A fitted model's guesses for materials that may not exist (not calculations):

[ML-r²SCAN shifted to the HSE06 gap] SrLa2Hf3O10 (#63): refractive index at a wavelength of 589 nm = 2.01
[ML-r²SCAN+U+rVV10 shifted to the HSE06 gap] Sr6Mn3Ni2ICl21 (#19): refractive index at a wavelength of 589 nm = 1.83
[ML-r²SCAN shifted to the HSE06 gap] Rb4BaV6O18 (R3c): refractive index at a wavelength of 589 nm = 1.89
[ML-r²SCAN+U+rVV10 shifted to the HSE06 gap] HfTl10Cr2CoBr22 (#2): refractive index at a wavelength of 589 nm = 2.23
[ML-r²SCAN+U shifted to the HSE06 gap] Ga2Fe3RhO9 (#166): refractive index at a wavelength of 589 nm = 2.40
[ML-r²SCAN+rVV10 shifted to the HSE06 gap] C15H26O3S (#1): refractive index at a wavelength of 589 nm = 1.64
[ML-r²SCAN+U shifted to the HSE06 gap] ordered GdTe2Se2Mo0.5W0.5 (#141): refractive index at a wavelength of 589 nm = 3.78
[ML-r²SCAN+U shifted to the HSE06 gap] SrBiCoO4 (#2): refractive index at a wavelength of 589 nm = 2.09
[ML-r²SCAN+U shifted to the HSE06 gap] Cs2FeO4 (#74): refractive index at a wavelength of 589 nm = 1.95
[ML-r²SCAN+rVV10 shifted to the HSE06 gap] C11H15NO5 (P-1): refractive index at a wavelength of 589 nm = 1.73
[ML-r²SCAN shifted to the HSE06 gap with spin–orbit coupling] CsMnBrCl2 (#127): refractive index at a wavelength of 589 nm = 1.84
[ML-r²SCAN+rVV10 shifted to the HSE06 gap] C9H7IN2 (P-1): refractive index at a wavelength of 589 nm = 2.01
[ML-r²SCAN shifted to the HSE06 gap] Th7TiTe7N2O35 (P2/c): refractive index at a wavelength of 589 nm = 2.02
[ML-r²SCAN+U shifted to the HSE06 gap] monoclinic Li2FeSiO4 (#14): refractive index at a wavelength of 589 nm = 1.72
[ML-r²SCAN shifted to the HSE06 gap with spin–orbit coupling] ordered Na2AuAs0.5Sb0.5 (#38): refractive index at a wavelength of 589 nm = 3.37
[ML-r²SCAN shifted to the HSE06 gap] AcLuO2Se (#99): refractive index at a wavelength of 589 nm = 2.26
[ML-r²SCAN shifted to the HSE06 gap] SrSeO4 (#63): refractive index at a wavelength of 589 nm = 1.67
[ML-r²SCAN+rVV10 shifted to the HSE06 gap] Sr3VSnHS6 (#11): refractive index at a wavelength of 589 nm = 2.50
[ML-r²SCAN+U shifted to the HSE06 gap] NiCrO4 (#62): refractive index at a wavelength of 589 nm = 2.48
[ML-r²SCAN shifted to the HSE06 gap] Lu15Sc2B3S30 (#36): refractive index at a wavelength of 589 nm = 2.63
[ML-r²SCAN+rVV10 shifted to the HSE06 gap] Na2RbPuCl6 (#14): refractive index at a wavelength of 589 nm = 1.60
[ML-r²SCAN shifted to the HSE06 gap] RbYGeO4 (#11): refractive index at a wavelength of 589 nm = 1.74
[ML-r²SCAN+rVV10 shifted to the HSE06 gap] Li2AtI (#156): refractive index at a wavelength of 589 nm = 1.92
[ML-r²SCAN+U shifted to the HSE06 gap] KTlInSn3F12 (#194): refractive index at a wavelength of 589 nm = 1.71
[ML-r²SCAN shifted to the HSE06 gap] Ra2ZnWO6 (#139): refractive index at a wavelength of 589 nm = 2.21
[ML-r²SCAN shifted to the HSE06 gap] CsSc(SeO4)2 (R-3): refractive index at a wavelength of 589 nm = 1.68
[ML-r²SCAN+rVV10 shifted to the HSE06 gap] Rb2PuBr4F2 (#12): refractive index at a wavelength of 589 nm = 1.83
[ML-r²SCAN+rVV10 shifted to the HSE06 gap] K6Hf6Mn3P30Se18S4 (#12): refractive index at a wavelength of 589 nm = 2.88
[ML-r²SCAN shifted to the HSE06 gap] Na2CdGe2O6 (Fdd2): refractive index at a wavelength of 589 nm = 1.72
[ML-r²SCAN+rVV10 shifted to the HSE06 gap] RbLiMnCl4 (#11): refractive index at a wavelength of 589 nm = 1.67
[ML-r²SCAN shifted to the HSE06 gap] Eu2SiS4 (#4): refractive index at a wavelength of 589 nm = 2.45
[ML-r²SCAN+rVV10 shifted to the HSE06 gap] GeH2At2 (#12): refractive index at a wavelength of 589 nm = 3.20